Surrogate-model predictions

| Formula | Space group | Case | Method | E_b for E_F at the VBM (energy released on pairing) [eV] |
|---|---|---|---|---|
| diamond-cubic Ge | Fd-3m, No. 227 | interstitial F next to interstitial Li | estimated DFT-HSE06 | 0.31 |